crystal; symmetry; functional; conduction-band effective mass [mₑ]
Rb3CeSb2Te8; P21/c; ML-r2SCAN+rVV10; 1.0
BaIn2S2Se2; Cccm; ML-r2SCAN+rVV10; 0.3
RaSnOTe; Pnma; ML-r2SCAN+rVV10; 0.4
K2UB2O7; P212121; ML-r2SCAN meta-GGA; 45